Estimated by a model fitted to DFT

| compound | method | remark | work of separation [J/m²] |
|---|---|---|---|
| cubic KZnF₃(100) covered by hexagonal NiSb(101̄0) | ML-predicted r²SCAN+rVV10 | this method failed a lab check: work of separation | 0.35 |
| rhombohedral NaLuS₂(0001) covered by TaN(101̄1) (P6̄m2) | ML-predicted r²SCAN+rVV10 | this method failed a lab check: work of separation | 0.65 |
| interface between Pt(111) and CaO(110) | ML-predicted r²SCAN+rVV10 | this method failed a lab check: a work of adhesion's change between two substrates | 1.85 |
| P63/mmc Er(10-10) on I-4 Ti3Ge(101) | ML-predicted r²SCAN+rVV10 | - | 2.88 |
| α-W(110) covered by hexagonal YCu₅(101̄0) | ML-predicted r²SCAN+rVV10 | - | 3.41 |
| half-Heusler VFeSb(110) covered by β-W(110) | ML-predicted r²SCAN+rVV10 | this method failed a lab check: work of separation | 4.17 |
| α-Al(110) covered by cubic LaPd₃(111) | ML-predicted r²SCAN+rVV10 | - | 2.71 |
| α-Ti₃SiC₂(0001) covered by CsCl-type PrHg(110) | ML-predicted r²SCAN+rVV10 | - | 2.71 |